Values estimated by a neural network for possibly hypothetical materials.

tetragonal Nb5Ir3 in I4/mcm | ML-DFT (r2SCAN) | resistivity times mean free path along best axis: 13.9 ×10⁻¹⁶ Ω m²
hexagonal Ca2PdGa3 in P6_3/mmc | ML-DFT (r2SCAN) | resistivity times mean free path along best axis: 17.3 ×10⁻¹⁶ Ω m²
rhombohedral Ca3LaCu8 in R3m | ML-DFT (r2SCAN) | resistivity times mean free path along best axis: 14.9 ×10⁻¹⁶ Ω m²
rhombohedral Ti2SbTe2 in R-3m | ML-r2SCAN+rVV10 | resistivity times mean free path along best axis: 20.7 ×10⁻¹⁶ Ω m²
rhombohedral RuPt2Pd in R-3m | ML-DFT (r2SCAN) | resistivity times mean free path along best axis: 4.72 ×10⁻¹⁶ Ω m²
rhombohedral Ta4C3 in R-3m | ML-DFT (r2SCAN) | resistivity times mean free path along best axis: 17.1 ×10⁻¹⁶ Ω m²
HfCu5Pd6 in Immm | ML-DFT (r2SCAN) | resistivity times mean free path along best axis: 13.5 ×10⁻¹⁶ Ω m²
tetragonal AlZn3Ru4Pt8 in P4/mmm | ML-DFT (r2SCAN) | resistivity times mean free path along best axis: 8.6 ×10⁻¹⁶ Ω m²
monoclinic Zn2Ag3Ge5Ru5 in C2/m | ML-DFT (r2SCAN) | resistivity times mean free path along best axis: 19.1 ×10⁻¹⁶ Ω m²
rhombohedral Pd2RhS4 in R-3m | ML-DFT (r2SCAN) | resistivity times mean free path along best axis: 15.0 ×10⁻¹⁶ Ω m²
HfPt5As in P4/mmm | ML-DFT (r2SCAN) | resistivity times mean free path along best axis: 21.2 ×10⁻¹⁶ Ω m²
tetragonal TiZnIn2 in P4/mmm | ML-DFT (r2SCAN) | resistivity times mean free path along best axis: 16.5 ×10⁻¹⁶ Ω m²